| Formula | Symmetry | Functional | Result |
|---|---|---|---|
| Al₂Cd₃Ag₂SnS₉ | No. 1 | ML-evGW0 | predicted VBM–CBM gap 2.89 eV |
| Au₂LiNp₃S₆ | No. 12 | ML-r2SCAN | valence-band hole effective mass 2.20 m₀ |
| BeIn₄Se₇(001) | No. 5 | ML-r2SCAN+rVV10 | E_vac − E_VBM 5.90 eV |
| Ba4V7GaO21 | Cc | ML-HSE06 | electronic contribution to the dielectric constant 3.81 |